At the ML-DFT (r2SCAN) level, U4Ir2C [No. 227] shows a formation energy of -0.50 eV/atom.
According to ML-DFT (r2SCAN), GdLu3S6 [P21/m] has a formation energy of -2.36 eV/atom.
At the ML-r2SCAN+rVV10 level, La6Te2AsP5S [No. 164] shows an estimated band gap of 0.25 eV.
According to ML-DFT (r2SCAN), the (100) surface of Pd2AuIn [P4/mmm] has an adsorption energy of F by r2SCAN of -0.20 eV.
According to ML-r2SCAN+rVV10, Rh2Ga3As4 [C2/m] has a plasma frequency of 3.16 eV.
According to ML-DFT (r2SCAN), the (20-3) surface of Be2Al6O11 [No. 2] (from the bulk band edges) has an ionization energy of 7.49 eV.
At the ML-DFT (r2SCAN) level, RuPb deposited on a-ZrO2 (remark: a learned potential made the glass) shows a unrelaxed work of separation of 0.16 J/m².
At the ML-DFT (r2SCAN) level, the (010) surface of Ba3Ti2O7 [Fmm2] shows an ionization energy of 3.23 eV.